Estimated by a model fitted to DFT

Formula, Theory, Remark, Work of separation [J/m²]
Fm-3m TaN(100) with a P4/mmm FePt(101) overlayer, estimated r2SCAN+rVV10, -, 3.2
Fd-3m Lu2Ti2O7(100) with a P4/mmm K2PtCl4(001) overlayer, estimated r2SCAN+rVV10, -, 0.79
Fd-3m C(100) with a P-3m1 MgBe2N2(10-11) overlayer, estimated r2SCAN+rVV10, -, 2.11
P-6m2 WN(0001) with a P4/nmm CuMnAs(100) overlayer, estimated r2SCAN+rVV10, -, 4.09
Cmcm Nb2B3(010) on C2/c Y2GeO5(10-1), estimated r2SCAN+rVV10, this method failed a lab check: work of separation, 2.26
I4/mmm Gd2BiO2(001) with a Fm-3m CoSi2(110) overlayer, estimated r2SCAN+rVV10, -, 2.57
Y(0001) on Ta-ended TaN(10−12) (tungsten carbide structure), estimated r2SCAN+rVV10, "this method has passed no lab check, and failed one on pairs that react", 2.81
I41/a AgTcO4(112) with a R-3m RbHoO2(10-14) overlayer, estimated r2SCAN+rVV10, -, 0.88